Task: estimate the ML-r²SCAN with HSE06 band edges result for Zr on Bi's site in Bi2P4O13 [C2/c] (in the growth that favours it most) (remark: further charges may be stable).
Answer: defect formation energy at mid-gap 1.05 eV

Task: estimate the ML-r²SCAN with HSE06 band edges result for an yttrium atom occupying a strontium lattice site in beta-SrNH (in the growth that favours it most) (remark: further charges may be stable).
Answer: defect formation energy at mid-gap 0.44 eV

Q: What does ML-r²SCAN+rVV10 with HSE06 band edges give for a zinc monovacancy in Li₂ZnSiTe₃S [Cm] (in the growth that favours it most) (remark: further charges may be stable)?
A: The defect formation energy at mid-gap is 0.82 eV.

Q: What does an ML model of the study of a defect (r²SCAN, against HSE06's band edges, with one trapped carrier's self-interaction removed) give for a nickel atom occupying a germanium lattice site in Sn₃GeO₈ [Immm] (remark: further charges may be stable)?
A: The E_f(defect) at EF = (EV + EC)/2 for the most favorable chemical potentials is 1.86 eV.

Task: estimate the ML-r²SCAN with HSE06 band edges result for a phosphorus atom occupying a silicon lattice site in Sc₂Si₂O₇ [C2/m] (in the growth that favours it most) (remark: further charges may be stable).
Answer: defect formation energy at mid-gap -0.26 eV

Q: What does ML-r²SCAN with HSE06 band edges give for a selenium monovacancy in Ba₃Ta₆Si₄Se₂₆ [P6̄2m] (in the growth that favours it most) (remark: further charges may be stable)?
A: The defect formation energy at mid-gap is 0.66 eV.

Q: What does an ML model of the study of a defect (r²SCAN+rVV10, against HSE06's band edges) give for sulfur at an interstitial site in AgGaTeSe [I2₁2₁2₁] (remark: further charges may be stable)?
A: The E_f(defect) at EF = (EV + EC)/2 for the most favorable chemical potentials is 1.62 eV.

Task: estimate the ML-r²SCAN with HSE06 band edges result for a lanthanum atom occupying a barium lattice site in Ba₄Hf₃O₁₀ [I4/mmm] (in the growth that favours it most) (remark: further charges may be stable).
Answer: defect formation energy at mid-gap -1.20 eV

Q: What does ML-r²SCAN with HSE06 band edges give for N vacancy in Ba3GaN3 [P63/m] (in the growth that favours it most) (remark: further charges may be stable)?
A: The defect formation energy at mid-gap is -0.42 eV.

Task: estimate the ML-r²SCAN with HSE06 band edges result for a lanthanum atom occupying an oxygen lattice site in Ge₃O₄ [P4₂/mbc] (in the growth that favours it most) (remark: further charges may be stable).
Answer: defect formation energy at mid-gap 5.10 eV

Task: estimate the ML-r²SCAN with HSE06 band edges result for a native vanadium interstitial in Sc₂TiV₂O₈ [P1] (in the growth that favours it most) (remark: further charges may be stable).
Answer: defect formation energy at mid-gap 1.56 eV

Q: What does ML-r²SCAN+rVV10 with HSE06 band edges give for an aluminum atom occupying a magnesium lattice site in BaMg₂Bi₂ [P3̄m1] (in the growth that favours it most) (remark: further charges may be stable)?
A: The defect formation energy at mid-gap is 0.45 eV.

Q: What does ML-r²SCAN+rVV10 with HSE06 band edges give for a tellurium monovacancy in Cu₂MgGeTe₃S [Cm] (in the growth that favours it most) (remark: further charges may be stable)?
A: The defect formation energy at mid-gap is 1.83 eV.

Q: What does ML-r²SCAN with HSE06 band edges give for an oxygen monovacancy in Lu₃Ga₅O₁₂ garnet (in the growth that favours it most) (remark: further charges may be stable)?
A: The defect formation energy at mid-gap is 0.80 eV.

Task: estimate the ML-r²SCAN with HSE06 band edges result for a manganese atom occupying a lithium lattice site in LiSi₂N₃ [Cmc2₁] (in the growth that favours it most) (remark: further charges may be stable).
Answer: defect formation energy at mid-gap 1.09 eV

Task: estimate the ML model of the study of a defect (r²SCAN, against HSE06's band edges) result for interstitial Na in BeSiN2 [P-4m2] (remark: further charges may be stable).
Answer: E_f(defect) at EF = (EV + EC)/2 for the most favorable chemical potentials 6.54 eV

Task: estimate the ML model of the study of a defect (r²SCAN, against HSE06's band edges) result for Zn on In's site in In2Se3 [Fddd] (remark: further charges may be stable).
Answer: E_f(defect) at EF = (EV + EC)/2 for the most favorable chemical potentials 0.94 eV

Q: What does ML-r²SCAN with HSE06 band edges give for an aluminum monovacancy in LiMg₄Zn₂AlTe₈ [I4̄m2] (in the growth that favours it most) (remark: further charges may be stable)?
A: The defect formation energy at mid-gap is 1.88 eV.

Task: estimate the ML-r²SCAN with HSE06 band edges result for a chlorine atom occupying a sulfur lattice site in Cu₂BeGeS₄ [I4̄] (in the growth that favours it most) (remark: further charges may be stable).
Answer: defect formation energy at mid-gap 1.50 eV

Q: What does ML-r²SCAN with HSE06 band edges give for Si on Ga's site in ZnGa4As4S [R3m] (in the growth that favours it most) (remark: further charges may be stable)?
A: The defect formation energy at mid-gap is 0.22 eV.

Q: What does ML-r²SCAN with HSE06 band edges give for C on O's site in CaPdP2O7 [Imma] (in the growth that favours it most) (remark: further charges may be stable)?
A: The defect formation energy at mid-gap is 6.85 eV.

Q: What does ML-r²SCAN+rVV10 with HSE06 band edges give for a potassium atom occupying a barium lattice site in BaMg₂As₂ [P3̄m1] (in the growth that favours it most) (remark: further charges may be stable)?
A: The defect formation energy at mid-gap is -0.14 eV.

Task: estimate the ML model of the study of a defect (r²SCAN, against HSE06's band edges, with one trapped carrier's self-interaction removed) result for hydrogen at an interstitial site in Ca₂CoHfO₆ [P2₁/c] (remark: further charges may be stable).
Answer: E_f(defect) at EF = (EV + EC)/2 for the most favorable chemical potentials 0.22 eV

Task: estimate the ML-r²SCAN with HSE06 band edges result for a lithium atom occupying a strontium lattice site in SrCaZnP₂ [Cmc2₁] (in the growth that favours it most) (remark: further charges may be stable).
Answer: defect formation energy at mid-gap 0.99 eV

Q: What does ML-r²SCAN with HSE06 band edges give for a europium atom occupying an yttrium lattice site in Y₂O₃ [P3̄m1] (in the growth that favours it most) (remark: further charges may be stable)?
A: The defect formation energy at mid-gap is 0.44 eV.

Q: What does ML-r²SCAN with HSE06 band edges give for a fluorine atom occupying a selenium lattice site in AgGa₃As₂Se₂ [P4̄m2] (in the growth that favours it most) (remark: further charges may be stable)?
A: The defect formation energy at mid-gap is 1.39 eV.

Task: estimate the ML-r²SCAN with HSE06 band edges result for Na on Nb's site in Na3LiNb4O12 [R-3] (in the growth that favours it most) (remark: further charges may be stable).
Answer: defect formation energy at mid-gap 3.34 eV

Task: estimate the ML model of the study of a defect (r²SCAN+rVV10, against HSE06's band edges, with one trapped carrier's self-interaction removed) result for a bismuth atom occupying a silicon lattice site in SiTeS [P2₁/c] (remark: further charges may be stable).
Answer: E_f(defect) at EF = (EV + EC)/2 for the most favorable chemical potentials 1.66 eV

Task: estimate the ML model of the study of a defect (r²SCAN+rVV10, against HSE06's band edges) result for copper at an interstitial site in AlS [R3m] (remark: further charges may be stable).
Answer: E_f(defect) at EF = (EV + EC)/2 for the most favorable chemical potentials 1.12 eV

Task: estimate the ML-r²SCAN+rVV10 with HSE06 band edges result for a cobalt atom occupying a gold lattice site in Au₃TaTe₄ [P4̄3m] (in the growth that favours it most) (remark: further charges may be stable).
Answer: defect formation energy at mid-gap 0.68 eV

Task: estimate the ML model of the study of a defect (r²SCAN+rVV10, against HSE06's band edges) result for interstitial Al in Ag3DyAs2S8 [C2/c] (remark: further charges may be stable).
Answer: E_f(defect) at EF = (EV + EC)/2 for the most favorable chemical potentials 2.73 eV

Task: estimate the ML-r²SCAN+rVV10 with HSE06 band edges result for a bismuth atom occupying an antimony lattice site in CsHgSb [C2/m] (in the growth that favours it most) (remark: further charges may be stable).
Answer: defect formation energy at mid-gap 0.05 eV